WZnSr2O6 [Fm-3m]
functional: ML-r2SCAN
remark: without LO-TO splitting
highest phonon wavenumber at q = 0 (without LO–TO splitting): 862 cm⁻¹